Machine-learning estimates, not calculations

| Compound | Symmetry | Case | Functional | Result |
|---|---|---|---|---|
| zinc-blende InP | - | one Cl atom in place of a host P atom in the first coordination shell of Cl at a site normally held by P | ML-estimated HSE06 | binding energy with the Fermi level at mid-gap -0.37 eV |
| wurtzite GaN | - | complex of In replacing a Ga atom and Y replacing a Ga atom | ML-HSE06 | energy released by the reaction In_Ga(0) + Y_Ga(0) → In_Ga–Y_Ga(0) -0.05 eV |
| wurtzite AlN | - | extra Na atom between lattice sites adjacent to Ti substituting for Al | ML-predicted HSE06 | fixed-charge binding energy for Ti_Al(+1) + Na_i(+1) → Ti_Al–Na_i(+2) -0.44 eV |
| rutile SnO2 | - | C on O's site next to C on Sn's site | estimated HSE06 | binding energy (positive if they attract) (C_O(0) + C_Sn(0) → C_O–C_Sn(0)) 3.21 eV |
| 4H-SiC | P63mc | Be_Si-Sn_C pair | ML-estimated HSE06 | association energy for Be_Si(0) + Sn_C(+2) + h⁺ → Be_Si–Sn_C(+3) 3.54 eV |
| monoclinic HfO2 | - | interstitial Cu next to interstitial Li | ML-HSE06 | binding energy (positive if they attract) (Cu_i(+1) + Li_i(+1) → Cu_i–Li_i(+2)) 0.01 eV |
| monoclinic Ga2O3 | - | 1NN complex of one W atom in place of a host Ga atom with one Be atom in an interstitial position | ML-predicted HSE06 | binding energy (positive if they attract) (between neutral defects) 0.45 eV |
| theta-Al2O3 | - | lanthanum substituting for aluminum paired with substitutional rhenium on the aluminum sublattice | surrogate HSE06 | binding energy (positive if they attract) (between neutral defects) 0.27 eV |
| C | Fd-3m | one As atom in place of a host C atom immediately neighbouring interstitial Cr | surrogate HSE06 | binding energy (attraction positive) for As_C(+1) + Cr_i(0) → As_C–Cr_i(+1) 1.26 eV |
| wurtzite ZnO | P63mc | nearest-neighbour pair of a single F interstitial and Cd on the Zn sublattice | estimated HSE06 | complex binding energy for total charge 0 0.38 eV |
| m-ZrO2 | - | Ga_Zr-Mn_Zr pair | ML-HSE06 | pair binding energy at total charge -2 0.04 eV |
| HfSiO4 | I41/amd | substitutional O on the Si site immediately neighbouring a single Ba atom replacing Si | ML-estimated HSE06 | association energy for Ba_Si(-2) + O_Si(0) → Ba_Si–O_Si(-2) 1.69 eV |